{"formula": "BaIn2GaZr", "sg": "Imm2", "xc": "ML-DFT (r2SCAN)", "remark": "probably metallic, and in good metals electrons carry most of the heat", "minimum lattice thermal conductivity [W/(m K)]": 0.483}
{"formula": "ZnCuGeO4", "sg": "No. 74", "xc": "ML-DFT (r2SCAN)", "minimum lattice thermal conductivity [W/(m K)]": 1.59}
{"formula": "Cs2BaSc3PtAu", "sg": "Cmm2", "xc": "ML-r2SCAN+rVV10", "remark": "probably metallic, and in good metals electrons carry most of the heat", "minimum lattice thermal conductivity [W/(m K)]": 0.241}
{"formula": "Bi4ScYb", "sg": "No. 63", "xc": "ML-DFT (r2SCAN)", "remark": "probably metallic, and in good metals electrons carry most of the heat", "minimum lattice thermal conductivity [W/(m K)]": 0.287}
{"formula": "La14YAl", "sg": "P4/mmm", "xc": "ML-DFT (r2SCAN)", "remark": "probably metallic, and in good metals electrons carry most of the heat", "minimum lattice thermal conductivity [W/(m K)]": 0.312}
{"formula": "La3DyHfTi3O14", "sg": "Fd-3m", "xc": "ML-DFT (r2SCAN)", "minimum lattice thermal conductivity [W/(m K)]": 1.49}
{"formula": "BiY3Pb4O14", "sg": "No. 166", "xc": "ML-DFT (r2SCAN)", "minimum lattice thermal conductivity [W/(m K)]": 1.10}
{"formula": "Ga8In3Y3SeS19", "sg": "No. 15", "xc": "ML-DFT (r2SCAN)", "minimum lattice thermal conductivity [W/(m K)]": 0.670}
{"formula": "As2Te2S", "sg": "No. 12", "xc": "ML-r2SCAN+rVV10", "minimum lattice thermal conductivity [W/(m K)]": 0.390}
{"formula": "YbAuCa", "sg": "Pnma", "xc": "ML-DFT (r2SCAN)", "remark": "probably metallic, and in good metals electrons carry most of the heat", "minimum lattice thermal conductivity [W/(m K)]": 0.350}
{"formula": "AuIr3Sr2Ge4", "sg": "No. 115", "xc": "ML-DFT (r2SCAN)", "remark": "probably metallic, and in good metals electrons carry most of the heat", "minimum lattice thermal conductivity [W/(m K)]": 0.541}
{"formula": "Ac2OBi", "sg": "No. 166", "xc": "ML-DFT (r2SCAN)", "remark": "probably metallic, and in good metals electrons carry most of the heat", "minimum lattice thermal conductivity [W/(m K)]": 0.403}
{"formula": "Ta12GaSi7Rh3", "sg": "No. 156", "xc": "ML-DFT (r2SCAN)", "remark": "probably metallic, and in good metals electrons carry most of the heat", "minimum lattice thermal conductivity [W/(m K)]": 0.98}
{"formula": "Zn2Ni3As", "sg": "R-3m", "xc": "ML-DFT (r2SCAN)", "remark": "probably metallic, and in good metals electrons carry most of the heat", "minimum lattice thermal conductivity [W/(m K)]": 1.08}
{"formula": "La2CuGa3Al4", "sg": "P-4m2", "xc": "ML-DFT (r2SCAN)", "remark": "probably metallic, and in good metals electrons carry most of the heat", "minimum lattice thermal conductivity [W/(m K)]": 0.811}
{"formula": "Mg2Zn2In5Ni2Pd8", "sg": "Cmcm", "xc": "ML-DFT (r2SCAN)", "remark": "probably metallic, and in good metals electrons carry most of the heat", "minimum lattice thermal conductivity [W/(m K)]": 0.733}
{"formula": "Tl3Cr2VO9", "sg": "C2/m", "xc": "ML-r2SCAN+U", "minimum lattice thermal conductivity [W/(m K)]": 0.799}
{"formula": "NiTa8GdGe2", "sg": "No. 143", "xc": "ML-DFT (r2SCAN)", "remark": "probably metallic, and in good metals electrons carry most of the heat", "minimum lattice thermal conductivity [W/(m K)]": 0.755}
{"formula": "VPtGa", "sg": "I4mm", "xc": "ML-DFT (r2SCAN)", "remark": "probably metallic, and in good metals electrons carry most of the heat", "minimum lattice thermal conductivity [W/(m K)]": 0.90}
{"formula": "Nb6PdZr", "sg": "No. 38", "xc": "ML-DFT (r2SCAN)", "remark": "probably metallic, and in good metals electrons carry most of the heat", "minimum lattice thermal conductivity [W/(m K)]": 0.794}
{"formula": "Pd4Ag2Ga3Nb13Y3", "sg": "No. 189", "xc": "ML-DFT (r2SCAN)", "remark": "probably metallic, and in good metals electrons carry most of the heat", "minimum lattice thermal conductivity [W/(m K)]": 0.763}
{"formula": "PtPd4Y", "sg": "No. 12", "xc": "ML-DFT (r2SCAN)", "remark": "probably metallic, and in good metals electrons carry most of the heat", "minimum lattice thermal conductivity [W/(m K)]": 0.733}
{"formula": "Ba2Ni5Ge4", "sg": "C2/m", "xc": "ML-DFT (r2SCAN)", "remark": "probably metallic, and in good metals electrons carry most of the heat", "minimum lattice thermal conductivity [W/(m K)]": 0.604}
{"formula": "Zn2KAs2", "sg": "No. 139", "xc": "ML-DFT (r2SCAN)", "remark": "probably metallic, and in good metals electrons carry most of the heat", "minimum lattice thermal conductivity [W/(m K)]": 0.495}